Update: Tb<sub>2.96</sub>Ca<sub>2.04</sub>Ge<sub>4</sub> ML-estimated shear modulus G is 46.0 GPa.
Update: TlBi0.12Sb0.88Te2 ML-estimated work function is 4.60 eV.
Update: VNaP2Se6 ML-estimated band gap energy is 1.49 eV.
Update: Ba<sub>6</sub>Ti<sub>5</sub>O<sub>16</sub> ML-estimated band gap energy is 3.31 eV.
Update: Ca<sub>3</sub>Fe<sub>2</sub>S<sub>6</sub> [Pnnm] ML-estimated formation energy is -1.50 eV/at..
Update: Sr3YRhO6 ML-estimated band gap energy is 1.72 eV.
Update: NiVB ML-estimated formation energy is -0.56 eV/at..
Update: NaZn<sub>2</sub>HgF<sub>7</sub> ML-estimated polycrystalline bulk modulus is 71 GPa.